These notes report only estimates from a machine-learned model of what the named methods would give, not calculations or measurements. Some random noise has been added.

For a system consisting of W(110) in contact with IrO2(100) across an interface containing O at an areal density of 11.8 nm^-2 (remark: not checked against measurements), the ML-predicted DFT-r2SCAN relaxed film-substrate work of separation is 0.48 J/m2.
Our ML-predicted r2SCAN+rVV10 estimate of the relaxed work of separation (impurity left on the energetically preferred surface) for Sb(0001) on Si-terminated CoSi(111) with 1.11 ML of F trapped beneath the film (remark: this method has passed no lab check, and failed one on pairs that react) is about 0.37 J/m2.
For the interfacial work of separation of Al(001) on polar orthorhombic hafnia-type ZrO2(100) with a sheet density of 1.4e15 N atoms per cm² between them (remark: not checked against measurements), ML-predicted DFT-r2SCAN yields 1.94 J/m2.
The relaxed adhesion energy (work per area to split the interface, minimized over which surface keeps the impurity) that ML-predicted r2SCAN+rVV10 assigns to an overlayer of Ni(111) on NiGe(210) with an amount of C equivalent to 1/4 ML at the buried interface (remark: this method has passed no lab check, and failed one on pairs that react) is 2.6 J/m2.
When an overlayer of Cu(111) on LiF(110) with 6.3 atoms of N per square nanometre at the buried interface (remark: this method failed a lab check: a work of adhesion's change between two substrates) is treated with ML-predicted r2SCAN+rVV10, the relaxed adhesion energy (work per area to split the interface, minimized over which surface keeps the impurity) is 0.4 J/m2.
For the relaxed interfacial work of separation for a film of Rh(111) on LiGaO2(010) with 8.7 Cl atoms per square nanometre at the interface (remark: this method failed a lab check: a work of adhesion's change between two substrates), the ML-predicted r2SCAN+rVV10 value is 0.39 J/m2.
ML-predicted DFT-r2SCAN predicts the film-substrate work of separation (including relaxation, with the impurity remaining on the surface where it is more stable) for the Cr(110)/TaC(110) interface with C at 1/4 monolayer coverage (remark: not checked against measurements) to be 4.65 J/m2.
Based on ML-predicted r2SCAN+rVV10, the work of separation (relaxed separated slabs minus the joined interface, per unit area, with the impurity on its preferred side) for Ce(111) on ZrC(001) with a sheet density of 4.5e14 C atoms per cm² where the two meet (remark: this method has passed no lab check, and failed one on pairs that react) is estimated at about 2.67 J/m2.
When rock salt-type TaN(110) covered first with 2.4e14 N atoms per square centimetre and then with Cu(001) (remark: this method has passed no lab check, and failed one on pairs that react) is treated with ML-predicted r2SCAN+rVV10, the film-substrate work of separation (including relaxation, with the impurity remaining on the surface where it is more stable) is 2.5 J/m2.
We report the ML-predicted r2SCAN+rVV10 relaxed work of separation (cost per unit area of detaching the film, with the impurity on the more favourable face) for Al(111) bonded to Nb-terminated NbB2(0001) with 1.0e15 F atoms per square centimetre in between (remark: this method has passed no lab check, and failed one on pairs that react) as about 0.86 J/m2.
Turning to a film of Pt(111) on La-terminated La2SiO5(010) with an amount of B equivalent to 0.60 ML at the interface (remark: not checked against measurements), the ML-predicted DFT-r2SCAN work of separation amounts to 1.6 J/m2.
The relaxed work of separation (cost per unit area of detaching the film, with the impurity on the more favourable face) obtained with ML-predicted DFT-r2SCAN for the CoAl(110)/Mo-terminated Mo3Si(001) junction incorporating Cl at a dose of 1.1e15 cm^-2 (remark: not checked against measurements) is 0.6 J/m2.
Applied to TiAl(101)/PtCoO2(01-12) with 10.1 atoms/nm² of H between film and substrate (remark: not checked against measurements), ML-predicted DFT-r2SCAN gives the separation energy per unit area (after relaxation, impurity kept on the side that minimizes the energy) as 1.67 J/m2.
At the ML-predicted r2SCAN+rVV10 level, the relaxed work of separation for a layer of Pb(111) on a substrate of AlF3(01-12) with 3/4 ML of H sandwiched between them (remark: this method failed a lab check: a work of adhesion's change between two substrates) is 0.1 J/m2.
ML-predicted r2SCAN+rVV10 | Au(111) deposited over 0.62 ML of C on Co-terminated CoSi(111) (remark: this method has passed no lab check, and failed one on pairs that react) | relaxed work of separation (cost per unit area of detaching the film, with the impurity on the more favourable face) | 1.38 J/m2
We consider the V(110)/TeO2(101) interface after the addition of Ti at a dose of 8.1e14 cm^-2 (remark: this method failed a lab check: a work of adhesion's change between two substrates), for which the ML-predicted r2SCAN+rVV10 interfacial work of separation (both surfaces relaxed, impurity retained by the one that binds it more strongly) is 0.6 J/m2.
